Neural-network predictions for possibly hypothetical materials

[ML-GGA-PBEsol] La3P (space group P63/mmc): compression modulus = 39 GPa
[ML-r²SCAN+rVV10] a-HfO2–SrO (82 mol% HfO2, 18 mol% SrO) (remark: a learned potential made the glass): E_form = -3.7 eV per atom